Surrogate-model predictions for possibly hypothetical materials.

Calculations on monoclinic Li2MgSiSe3S (space group Cm) (calculated at 300 K) with ML-r²SCAN yield a four-phonon percentage of the total scattering rate of heat-carrying phonons of 10.9.
Calculations on Hf4Ti3V4S12O12 (space group P21212) with ML-r²SCAN yield a total infrared intensity of 34455 km/mol.
With ML-r²SCAN, we obtain for orthorhombic MgHg2Te3 (space group Cmc21) (calculated at 300 K) a four-phonon percentage of the total scattering rate of heat-carrying phonons of 39.2.
Calculations on trigonal SnSeO (space group P-3m1) with ML-HSE yield a predicted minimum direct band gap of 1.39 eV.